Estimates, from a fitted model

Columns: ML-estimated volume per atom [Å³ per atom]; ML-estimated formation enthalpy per atom [eV/atom]
HfN$_{8}$Cl$_{4}$O$_{2}$ = 20.4 -0.53
Ag$_{3}$Se$_{2}$F$_{4}$ = 17.23 -1.1
Gd$_{2}$SO$_{6}$ = 12.37 -3.0
BaH$_{2}$Ta$_{2}$O$_{5}$ = 11.69 -2.4
Cu$_{0.6}$Zn$_{2.4}$S$_{2}$O$_{9}$ [P2$_{1}$/m, No. 11] = 11.76 -1.6
Pt$_{3}$MnO$_{5}$(ON)$_{3}$ = 12.93 -0.49
ScCr$_{2}$KH$_{4}$O$_{10}$ = 12.27 -1.8
YbCo$_{4}$ = 13.89 -0.13
RbEuPbW$_{3}$O$_{12}$ = 14.22 -2.5
Al$_{2}$FeAg = 14.39 -0.14
NdAlNi = 19.35 -0.53
Al0.75In0.25 = 19.04 0.02
RbHoSiS4 = 25.4 -1.7
Sc$_{2}$SSe$_{2}$O$_{10}$ = 14.28 -2.1
Pd$_{2}$TlBO$_{3}$F$_{2}$ = 14.64 -1.6
Cu$_{11}$Ru$_{4}$O$_{24}$ = 12.56 -0.80